Estimates, from a fitted model

For each compound: ML-estimated enthalpy of formation [eV/atom]; ML-estimated linear thermal expansion coefficient [10⁻⁶/K]
K2NaGdCl6 -2.41 29.1
NaAlH2SiO5 -2.51 12.2
RhSbF8 -2.07 21.3
AsH5 0.14 33.7
KSn2 -0.26 28.1
NbAl0.11Cu1.89 -0.06 11.7
AlBr -0.88 26.4
Ti2Fe2.97Co0.03Si -0.57 9.8